## Mg(OH)2 (10-11) (space group P-3m1)
ML-r2SCAN+D4 results
surface energy: 0.53 J/m²